Rough figures, taken from calculations and perturbed at random.

Q: What is the approximate r2SCAN E_m (3D) for Cr migration by the interstitial mechanism in ZnSe (F-43m, zinc-blende, charge +2, unpaired electrons: 4)? A: 0.67 eV.
Modelling an Y–F defect pair (YZr–FO) in HfZrO4 (Pc, ordered arrangement of the alloy atoms) with approximate HSE06, one finds that the metastable (−1/−2) charge transition level above the VBM is 5.4 eV.
In this work, the metastable (+2/+1) charge transition level above the VBM for C on O's site next to Ta on Hf's site in monoclinic HfO2 (P21/c) at the approximate HSE06 level is 1.96 eV.
The approximate HSE06 number for the (+4/+3) charge transition level above the VBM of a Nb–N defect pair (NbHf–NO) in m-HfO2 (remark: the host may rearrange around N_O–Nb_Hf(+4)) is about 1.1 eV.
The entry for a vacancy–Sn defect pair (VGa–SnGa) in β-Ga2O3 (C2/m) (remark: Sn_Ga–v_Ga can rearrange into a lower defect) records the approximate HSE06 metastable (0/−1) charge transition level below the CBM as 2.52 eV.
Method: approximate r2SCAN; property: E_m (3D); structure: the Zr–vacancy pair moving on the Ga sublattice in zincblende GaAs (2- charge state); value: about 2.04 eV.
The solute-vacancy binding energy (positive = attractive) that approximate r2SCAN assigns to the Zr–vacancy pair moving on the Ti sublattice in hcp Ti is 0.21 eV.
Within the approximate r2SCAN approximation, the energy of the highest saddle point for an impurity jump for Cu migration by the vacancy mechanism in ZnO (P63mc, wurtzite, on Zn's site, paired with a vacancy of Zn, charge -2, unpaired electrons: 1) takes the value 1.08 eV.
Using approximate r2SCAN, we find that the minimum computed energy of the pair at 3.23 Å relative to the pair at its shortest separation (total charge +2) for S on O's site next to Si on Zn's site in wurtzite ZnO (P63mc) is -0.41 eV.
What does approximate r2SCAN give for the E_m (3D) of Ag interstitial migration in cuprite Cu2O (neutral charge state, unpaired electrons: 1) (remark: The search reached its limit of time before it had tried every likely hop, so a lower path is likelier than usual; The lowest form's or the saddle's largest moves, in the smaller cell and then in HSE06, add up to over 0.8 Å, so HSE06's value is less sure)? about 0.32 eV.
The approximate HSE06+SOC value of the valence band offset (In0.4375Al0.5625As0.625Sb0.375 relative to In0.9375Al0.0625As0.875Sb0.125) for the junction between In0.4375Al0.5625As0.625Sb0.375 and In0.9375Al0.0625As0.875Sb0.125, pseudomorphic on GaSb(001) is 0.12 eV.
Turning to a P–C defect pair (PGe–CGe) in Ge-I, the approximate r2SCAN (+1/0) charge transition level above the VBM amounts to about 0.54 eV.
The approximate r2SCAN (VASP, relaxed) functional places the change in n-type Schottky barrier height for the Se-doped a-Ti0.50Si0.50/Si contact (sample 23, dopant on Si site 1 in plane 2, with 4 Si neighbors) at about -0.34 eV.
For the junction between GaAs and Ga0.375In0.625P, pseudomorphic on GaAs(001), the approximate HSE06+SOC conduction band offset (In0.625Ga0.375P relative to GaAs) is about 0.06 eV.
